ML-r2SCAN gives the (101) CdSnS2 surface (I-42d) (from the bulk band edges) an ionization energy of 5.11 eV.
ML-r2SCAN gives the (10-11) surface of Ba2Er2ZnCr2O12 (R-3) (from the bulk band edges) (remark: 4f levels left out) an ionization energy of 6.17 eV.
ML-r2SCAN+U+rVV10 gives the (021) face of TlMnCl3 (thallium manganese trichloride) (Pnma) (from the bulk band edges) an ionization energy of 6.79 eV.
ML-r2SCAN gives the (110) surface of Li2Ti6O13 (C2/m) (from the bulk band edges) an ionization energy of 7.31 eV.
ML-r2SCAN+rVV10 gives the (0001) MgSb2Te4 surface (R-3m) (from the bulk band edges) an ionization energy of 4.81 eV.
ML-HSE06 gives the (-111) TcSi23O47F surface (P1) (from the bulk band edges) an ionization energy of 7.27 eV.
ML-r2SCAN predicts that the (0001) Ba3In2TeO9 surface (P-3c1) (from the bulk band edges) has an ionization energy of 4.96 eV.
ML-HSE06 gives the (100) SrAgSeF surface (P4/nmm) (from the bulk band edges) an ionization energy of 4.73 eV.
ML-r2SCAN predicts that the (01-12) face of AlRe3O12 (aluminium perrhenate) (R3m) (from the bulk band edges) has an ionization energy of 9.41 eV.
ML-HSE06 predicts that the (02-21) surface of BiPSe3 (R3c) (from the bulk band edges) has an ionization energy of 5.62 eV.
ML-r2SCAN predicts that the (110) Ag3Rh(PS4)2 surface (C2/m) (from the bulk band edges) has an ionization energy of 5.71 eV.
ML-r2SCAN+U predicts that the (01-12) MnPtF6 surface (R-3) (from the bulk band edges) has an ionization energy of 8.13 eV.
ML-HSE06 predicts that the (010) surface of AgPO2 (Imm2) (from the bulk band edges) has an ionization energy of 6.29 eV.
ML-HSE06 predicts that the (11-20) V3TeS2F9 surface (P63cm) (from the bulk band edges) has an ionization energy of 7.28 eV.
ML-HSE06 gives the (0001) ZnPoF6 surface (R-3) (from the bulk band edges) an ionization energy of 9.65 eV.
ML-HSE06 predicts that the (10-10) surface of K3P (P63/mmc) (from the bulk band edges) has an ionization energy of 2.21 eV.
ML-r2SCAN gives the (001) face of BaVO2(AsO4) (P21/c) (from the bulk band edges) an ionization energy of 7.41 eV.
ML-r2SCAN predicts that the (110) face of Mg2Si (dimagnesium silicide) (Fm-3m) (from the bulk band edges) has an ionization energy of 3.93 eV.
ML-r2SCAN gives the (131) AlVInGaO8 surface (Cmcm) (from the bulk band edges) an ionization energy of 7.38 eV.
ML-HSE06 gives the (010) surface of Ag2Ti6S13 (C2/m) (from the bulk band edges) an ionization energy of 6.00 eV.
ML-HSE06 gives the (10-1) Ba2ScTaO6 surface (P21/c) (from the bulk band edges) an ionization energy of 6.82 eV.
ML-HSE06 predicts that the (110) face of Ba2ZnWO6 (barium zinc tungstate) (I4/m) (from the bulk band edges) has an ionization energy of 5.76 eV.
ML-HSE06 gives the (110) CdBeS2 surface (Pmc21) (from the bulk band edges) an ionization energy of 6.56 eV.
ML-r2SCAN+U gives the (110) CaNiMnO(PO4)2 surface (Pnma) (from the bulk band edges) an ionization energy of 7.45 eV.
ML-r2SCAN gives the (213) surface of Cd2OS (I-42d) (from the bulk band edges) an ionization energy of 6.00 eV.
ML-HSE06 predicts that the (001) surface of Lu7YTa8O32 (C2) (from the bulk band edges) has an ionization energy of 8.45 eV.
ML-r2SCAN+rVV10 gives the (10-1) Li2BiAsS4 surface (P21) (from the bulk band edges) an ionization energy of 5.49 eV.
ML-HSE06 gives the (01-12) face of NiSnO3 (nickel(II) stannate) (R-3) (from the bulk band edges) an ionization energy of 7.24 eV.
ML-r2SCAN+rVV10 gives the (100) Ag2CdGeTe2Se2 surface (C2) (from the bulk band edges) an ionization energy of 4.96 eV.
ML-r2SCAN+U gives the (010) Ca6Sc2TiMn3Sb3O23 surface (P-1) (from the bulk band edges) an ionization energy of 5.26 eV.
ML-HSE06 predicts that the (2-10) Ag(AsF6)2 surface (P-1) (from the bulk band edges) has an ionization energy of 11.33 eV.
ML-r2SCAN+rVV10 gives the (102) BaCdAsF surface (P4/nmm) (from the bulk band edges) an ionization energy of 3.66 eV.